Values estimated by a neural network for materials that may not exist (not simulated directly)

BaTe₂ (C2/c, no. 15), phosphorus substitutional on tellurium | ML-DD-RSH-CAM (remark: further charges may be stable) | acceptor level (-/0) above Ev 0.77 eV